{"compound": "barium cobalt gallium carbide (BaCo2GaC)", "space_group": "P4/mmm", "method": "ML-r2SCAN meta-GGA", "intraband plasma frequency [eV]": 2.43}
{"compound": "intermetallic SrIrAl", "space_group": "P4/nmm", "method": "ML-r2SCAN meta-GGA", "mean linear CTE at 300 K [×10⁻⁶ K⁻¹]": 11.9}
{"compound": "C13H17N3O4", "space_group": "P-1", "method": "ML-r2SCAN+rVV10", "bulk modulus K [GPa]": 14.4}
{"compound": "Ta (110) deposited on Mo-terminated Mo3Si (110) (A15 structure)", "method": "ML-r2SCAN+rVV10", "remark": "this method failed a lab check", "W_sep [J m⁻²]": 4.94}